{"formula": "Hf2Ti3", "sg": "Cm", "case": "(010) surface", "xc": "ML-GGA-PBEsol", "work function [eV]": 4.11}
{"formula": "Au2Rh2Sc3(1 1 6)", "sg": "I4/mmm", "xc": "ML-r2SCAN meta-GGA", "work function [eV]": 3.78}